Learned estimates of DFT results

When non-crystalline silicon-sulfur (27 at.% Si and 73 at.% S) is calculated with an ML model of a learned potential, the specific mass is 1.8 g/cm^3.
We ran an ML model of a learned potential on non-crystalline Te-La-Sr-Ta-O (cation ratio Te:La:Sr:Ta = 54:19:16:11) and found that its specific mass is 5.2 g/cm^3.
We ran an ML model of a learned potential on non-crystalline silicon-arsenic-selenium-sulfur (2 at.% Si, 46 at.% As, 33 at.% Se and 19 at.% S) and found that its specific mass is 3.8 g/cm^3.
We ran an ML model of a learned potential on non-crystalline arsenic-antimony-selenium (29 at.% As, 11 at.% Sb and 60 at.% Se) and found that its specific mass is 4.5 g/cm^3.
When amorphous Si84Sc16 oxide is calculated with an ML model of a learned potential, the specific mass is 2.3 g/cm^3.
When non-crystalline gallium-arsenic-selenium-sulfur (9 at.% Ga, 50 at.% As, 9 at.% Se and 32 at.% S) is calculated with an ML model of a learned potential, the specific mass is 3.8 g/cm^3.
We ran an ML model of a learned potential on amorphous Si66Mg20Ta14 oxynitride with 23% N and found that its specific mass is 3.5 g/cm^3.
When non-crystalline Mg-Al-Si-O (cation ratio Mg:Al:Si = 38:32:30) is calculated with an ML model of a learned potential, the specific mass is 2.7 g/cm^3.